Estimates for ideal, clean interfaces

## Pm-3m SrTl(100) on P-421m BaTe3(001)
ML-r²SCAN+rVV10 results
remark: this method failed a lab check: work of separation
interfacial work of separation: 2.2 J/m²

## Pm-3m LaZn(100) on Ia-3 Pr2O3(100)
ML-r²SCAN+rVV10 results
remark: this method failed a lab check: work of separation
interfacial work of separation: 1.63 J/m²

## lanthanum yttrium oxide (110) on an indium phosphide (110) substrate
ML-r²SCAN+rVV10 results
interfacial work of separation: 0.9 J/m²

## gallium phosphide (100) on an aluminum phosphide (100) substrate
ML-r²SCAN+rVV10 results
interfacial work of separation: 2.38 J/m²

## dititanium carbide (111) on a hexagonal molybdenum ditelluride (0001) substrate
ML-r²SCAN+rVV10 results
remark: this method failed a lab check: work of separation
interfacial work of separation: 2.24 J/m²

## LaRu2 (110) on a nickel disilicide (110) substrate
ML-r²SCAN+rVV10 results
interfacial work of separation: 3.57 J/m²

## iridium (001)/hafnium oxide (001) (baddeleyite type) interface
ML-r²SCAN+rVV10 results
remark: this method failed a lab check: a work of adhesion's change between two substrates
interfacial work of separation: 1.82 J/m²

## Fm-3m ZrC(100) on Pa-3 PdAs2(110)
ML-r²SCAN+rVV10 results
interfacial work of separation: 1.71 J/m²